Q: What does ML-HSE06+D3 give for RbAg2As (space group I41/amd, tetragonal)?
A: The ΔEf is -0.17 eV atom⁻¹.

Task: estimate the ML-DFT (r2SCAN) result for SrPdAg4 (space group F-43m).
Answer: ΔEf -0.18 eV atom⁻¹

Q: What does ML-DFT (r2SCAN) give for In6PdAl3 (space group P21/m, monoclinic)?
A: The ΔEf is -0.07 eV atom⁻¹.

Q: What does ML-DFT (r2SCAN) give for Pt3Pb (space group Pm-3m)?
A: The ΔEf is -0.09 eV atom⁻¹.